| Formula | Symmetry | System | Theory | Remark | VBM depth below vacuum [eV] |
|---|---|---|---|---|---|
| Ga2Se3 | I41/amd | (001) surface | ML-r2SCAN meta-GGA | - | 5.70 |
| Hg3Cd4Te6I2 | P3m1 | (11-20) surface | ML-r2SCAN meta-GGA | - | 5.55 |
| Zn(OH)Br | P-3m1 | (0001) surface | ML-r2SCAN+rVV10 | - | 7.01 |
| tetragonal Bi2 Ga2 Mg1 O12 V2 | I-4 | (100) surface | ML-r2SCAN meta-GGA | - | 7.47 |
| La16TiGe7Se8O32 | Pbcm | (100) surface | ML-r2SCAN meta-GGA | - | 5.03 |
| monoclinic O7 Se2 Y6 | P2/m | (101) surface | ML-r2SCAN meta-GGA | - | 4.90 |
| crednerite MnCuO<sub>2</sub> | - | (10-1) surface | ML-DFT (PBEsol) | - | 4.92 |
| monoclinic Mg15 O48 Pt1 Ti16 | P2/c | (11-1) surface | ML-r2SCAN+U | - | 5.48 |
| tetragonal Mg1 Pt4 S5 | I-4m2 | (001) surface | ML-r2SCAN meta-GGA | - | 5.44 |
| Ca4BeSe5 | I-4 | (112) surface | ML-r2SCAN meta-GGA | - | 5.26 |
| monoclinic Cr1 Cu1 P2 S6 | P2<sub>1</sub>/c | (010) surface | ML-r2SCAN meta-GGA | - | 5.99 |
| CaLuCuSe2S | Cmcm | (130) surface | ML-r2SCAN meta-GGA | - | 4.47 |
| Hf3Co2CuInSb2 | Imm2 | (105) surface | ML-r2SCAN meta-GGA | - | 4.15 |
| tetragonal S4 Si1 Zn2 | I-42m | (101) surface | ML-r2SCAN+rVV10 | - | 6.68 |
| Ho2Si4CN6 | P21 | (001) surface | ML-r2SCAN meta-GGA | 4f levels left out | 4.64 |
| orthorhombic Ho3 N1 O5 Zr1 | Cmc2<sub>1</sub> | (110) surface | ML-r2SCAN meta-GGA | 4f levels left out | 4.80 |